1. Na2GaAlSe4 in Fddd: ML-r²SCAN+rVV10 shifted to the HSE06 gap double refraction for 589 nm light 0.12
2. Ba$_{2}$LaNi$_{4}$Sn$_{3}$ in No. 115: ML-r2SCAN binding energy per atom relative to free atoms (SOC included) 3.9 eV/atom
3. Rb$_{6}$NaBr$_{5}$ in No. 12: ML-r²SCAN+rVV10 shifted to the HSE06 gap direct-transition absorption onset at α = 1 × 10⁴ cm⁻¹ 2.5 eV
4. Cu6Pd5In in Immm: ML-r2SCAN width of the energy range where the principal components of Re ε differ in sign 0.00 eV
5. LaMnTeO$_{6}$ in No. 15: ML-r²SCAN+U constant-volume specific heat capacity at 298 K 0.41 J/(g K)
6. Tl2Si3O7 in P-1: ML-r2SCAN Poisson's coefficient ν 0.25
7. WPd$_{9}$Zn$_{2}$ in No. 123: ML-r2SCAN predicted electronic band gap E$_{g}$ with SOC included 0.0 eV
8. TiRh2SnGe2 in P63/mmc: ML-PBEsol ρ 8.7 g cm⁻³
9. NaCoO2 in P63/mmc: ML-r²SCAN+U effective LO phonon energy ħω_LO 67 meV
10. K$_{4}$MgBr$_{6}$ in No. 167: ML-r²SCAN+rVV10 shifted to the HSE06 gap V$_{d}$ 37
11. CeZnIn$_{3}$ in No. 119: ML-r2SCAN ρλ product along the least favorable axis 40 ×10⁻¹⁶ Ω m²
12. Mn$_{7}$Si$_{8}$NiO$_{24}$ in No. 146: ML-r²SCAN+U Young's modulus of elasticity 164 GPa
13. ZrMoN$_{2}$ in No. 187: ML-r2SCAN interband imaginary permittivity ε″ at 0.75 eV 14
14. CoNb$_{3}$B$_{2}$ in No. 42: ML-r2SCAN E$_{coh}$ 6.6 eV/atom
15. ScHfCu in No. 38: ML-r2SCAN bare intraband plasma frequency ħω_p 2.8 eV
16. LaAgOS in No. 129, (101) face: ML-r2SCAN predicted band gap at the surface 1.4 eV